{"formula": "MgGeS3", "sg": "R-3c", "xc": "ML-DFT-r2SCAN", "shear modulus [GPa]": 30.3}
{"formula": "La3Bi2WCO9", "sg": "Cmmm, no. 65", "xc": "ML-r²SCAN+rVV10", "shear modulus [GPa]": 39.6}
{"formula": "neodymium palladium bromide NdPdBr", "sg": "P1, no. 1", "xc": "ML-r²SCAN+rVV10", "shear modulus [GPa]": 15.7}
{"formula": "MgCo2S3(S2)", "sg": "C2/m, no. 12", "xc": "ML-r²SCAN+U", "shear modulus [GPa]": 41.3}
{"formula": "DySc2Co2Ir intermetallic", "sg": "P4/mmm, no. 123", "xc": "ML-DFT-r2SCAN", "shear modulus [GPa]": 62}
{"formula": "Y3Sc3Ag4Pd12Au2", "sg": "Pmma, no. 51", "xc": "ML-r²SCAN+rVV10", "shear modulus [GPa]": 53}
{"formula": "Y3Cu2Ag intermetallic", "sg": "P4/mmm, no. 123", "xc": "ML-DFT-r2SCAN", "shear modulus [GPa]": 34.3}
{"formula": "MnFe3Sb2(AsO4)6", "sg": "P1, no. 1", "xc": "ML-r²SCAN+U", "shear modulus [GPa]": 27.7}